# ML estimates for real and hypothetical materials

With ML-r2SCAN+rVV10, we obtain for a NbAs₂(101̄)/CrSBr(001) stack (remark: this method failed a lab check) a work of separation W_sep of 0.2 J/m^2. With ML-r2SCAN+rVV10, we obtain for amorphous In59Al41 oxide (remark: a learned potential made the glass) a Young's modulus of elasticity of 119 GPa. Calculations on a RuO₂(100)/InAs(110) stack, lattice match 2 with ML-r2SCAN+rVV10 (remark: this method failed a lab check) yield a work of separation W_sep of 1.1 J/m^2. With an ML model of the study of a defect (r2SCAN+rVV10, against HSE06's band edges), we obtain for the Cuᵢ defect in Hg₂SnSe₄ (I4̄, No. 82) (remark: further charges may be stable) a ΔHf of the defect at EF = E_VBM + Eg/2 in its most favorable growth limit of 0.1 eV.